Estimates, from a fitted model

Columns: ML-estimated volume per atom V₀ [Å³]; ML-estimated formation enthalpy [eV/at.]; ML-estimated room-temperature thermal conductivity [W/m·K]; ML-estimated hardness [gigapascals]; ML-estimated shear modulus [GPa]
Pr3NdN | 28 -0.65 12.1 1.87 30
Na2Sn2Hg3Se8 | 29 -0.53 0.54 1.03 10
SrBi2O4 | 18.2 -1.82 1.76 2.96 19
Ca4Al2H22ZrO20 | 8.8 -1.88 1.60 2.05 24
Ni2H3CAsO3F2 | 10.8 -1.19 2.20 3.45 24
TbCo1.64Ni0.36B2C | 10.9 -0.50 20.2 10.5 90
NaOs2 (Fd-3m) | 16.6 0.27 18.3 7.1 67
NiH7Si5N2ClO4 | 13.2 -1.27 2.85 3.39 15